Surrogate-model predictions

ML-HSE06 predicts that nitrogen in place of one oxygen atom paired with tantalum substituting for aluminum in θ-Al2O3 has a Fermi-level-dependent binding energy at the conduction band's bottom of 0.14 eV.
ML-estimated HSE06 gives the Ge_Ga-Mn_i complex in wurtzite GaN a pair binding energy (Ge_Ga(+1) + Mn_i(+3) → Ge_Ga–Mn_i(+4)) of -1.64 eV.
ML-predicted HSE06 predicts that a complex of Y on the Ga sublattice and Ge substituting for Ga at nearest-neighbour separation in InGaZnO4 (P2/m) (an ordered alloy) has a binding energy (positive if they attract) (Ge_Ga(+1) + Y_Ga(0) → Ge_Ga–Y_Ga(+1)) of 0.07 eV.
ML-estimated HSE06 predicts that the first-neighbour pair formed by Be substituting for Si and one N atom in an interstitial position in 4H-SiC (P63mc) has an association energy for Be_Si(-1) + N_i(+1) → Be_Si–N_i(0) of 2.85 eV.
estimated HSE06 predicts that a nearest-neighbor pair of Ti in place of one Hf atom and a Ta_Hf substitution in monoclinic HfO2 has a pair binding energy at total charge -2 of 0.01 eV.
ML-HSE06 gives the nearest-neighbour configuration of Be substituting for Ti and the Mo-on-Ti substitution in rutile TiO2 a fixed-charge binding energy for Be_Ti(-2) + Mo_Ti(0) → Be_Ti–Mo_Ti(-2) of 0.14 eV.
ML-estimated HSE06 gives P at a site normally held by Hf next to substitutional Ca on the Zr site in Hf0.5Zr0.5O2 in hafnia's polar orthorhombic form, with Hf and Zr in alternate (001) planes an energy released by the reaction Ca_Zr(0) + P_Hf(+1) → Ca_Zr–P_Hf(+1) of 0.99 eV.
surrogate HSE06 predicts that a nearest-neighbor pair of an extra, interstitial fluorine atom and an extra, interstitial copper atom in diamond cubic Si (Fd-3m) has a binding energy with pair and constituents neutral of 1.43 eV.
ML-HSE06 predicts that Sc at a Zr site paired with Sn in place of one Zr atom in m-ZrO2 has a binding energy with pair and constituents neutral of 0.13 eV.
ML-HSE06 predicts that the Sc_Cd-Cr_i pair in sphalerite-type CdTe has a charge-neutral pair binding energy of 0.21 eV.
surrogate HSE06 gives the Ti_Ga-Y_Ga complex in β-Ga2O3 a charge-neutral pair binding energy of 0.04 eV.
ML-estimated HSE06 predicts that one Be atom in an interstitial position and substitutional Nb on the Si site side by side in β-Si3N4 has a binding energy (positive if they attract) (Fermi level at mid-gap) of 0.91 eV.
estimated HSE06 gives one Ca atom in place of a host Ge atom in the first coordination shell of the Ga_Ge substitutional defect in rutile GeO2 a complex binding energy for total charge -1 of 0.36 eV.
ML-predicted HSE06 gives the As_B substitutional defect in the first coordination shell of substitutional Mo on the B site in cubic BAs (F-43m) a binding energy (positive if they attract) (Fermi level at mid-gap) of 0.28 eV.
ML-estimated HSE06 gives a nearest-neighbor pair of cadmium replacing an aluminum atom and beryllium in place of one aluminum atom in wurtzite AlN a complex binding energy for total charge -1 of 0.32 eV.
surrogate HSE06 predicts that N substituting for As beside Li replacing an In atom in CuAu-type InGaAs2 (an ordered alloy) has an association energy for Li_In(-2) + N_As(0) → Li_In–N_As(-2) of 0.33 eV.
ML-HSE06 predicts that one S atom in place of a host O atom adjacent to one Hf atom in place of a host Si atom in α-quartz SiO2 has a fixed-charge binding energy (q = +2) of 1.87 eV.
ML-predicted HSE06 gives Ag on Si's site next to N on O's site in Si2N2O (Cmc21) a binding energy (Fermi level at mid-gap) of -0.09 eV.
ML-predicted HSE06 predicts that the Be_Si-Hf_Ge complex in zinc-blende SiGe (an ordered alloy) has an energy released by the reaction Be_Si(-2) + Hf_Ge(0) + 2 h⁺ → Be_Si–Hf_Ge(0) of 0.49 eV.
estimated HSE06 predicts that Ca on In's site next to interstitial O in bixbyite In2O3 has a binding energy (positive if they attract) (Ca_In(-1) + O_i(+1) → Ca_In–O_i(0)) of 1.09 eV.
ML-HSE06 gives a complex of a Cl atom occupying a P site and Hf replacing a Ga atom in zinc-blende GaP (F-43m) a binding energy of the complex formed via Cl_P(0) + Hf_Ga(+1) + e⁻ → Cl_P–Hf_Ga(0) of 0.59 eV.
ML-predicted HSE06 predicts that the Cu-on-Y substitution directly beside As at a site normally held by O in bixbyite Y2O3 has an energy gain upon As_O(-1) + Cu_Y(-2) → As_O–Cu_Y(-3) of 0.61 eV.
estimated HSE06 gives the Be_Zn-C_O pair in wurtzite ZnO (P63mc) a binding energy associated with Be_Zn(0) + C_O(-1) → Be_Zn–C_O(-1) of 0.09 eV.
ML-HSE06 gives the nearest-neighbour configuration of the Be_Ce substitutional defect and a single F atom replacing O in fluorite CeO2 a binding energy (Fermi level at mid-gap) of 0.71 eV.